# ML estimates

| formula | theory | remark | hole barrier from the first layer into the second [eV] |
|---|---|---|---|
| InAs/InGaP (62.5% In) heterojunction, pseudomorphic on In0.125Al0.875Sb(001) | ML-HSE06 + SOC | this method failed a lab check | 0.04 |